Learned estimates of DFT results for possibly hypothetical materials (not calculations).

With ML-r2SCAN+rVV10, we obtain for a (10-2)-oriented surface of AlTeH [P21/c, monoclinic] an ionization potential (IP) of 5.8 eV.

Calculations on Sr4TmO10B3 [Cm, monoclinic] with ML-r2SCAN+rVV10 yield a ΔE_f of -3.3 eV atom⁻¹.

Calculations on Zn0.625Cd0.375Te/Zn0.0625Mg0.9375Se on ZnTe(001) with ML-HSE06 + SOC (remark: this method failed a lab check) yield a conduction band offset of Zn0.0625Mg0.9375Se with respect to Zn0.625Cd0.375Te of 0.0 eV.

Calculations on Mo2Mn3Zr3O14 [Pmmm, orthorhombic] with ML-r2SCAN+U yield an estimated electronic band gap of 0.7 eV.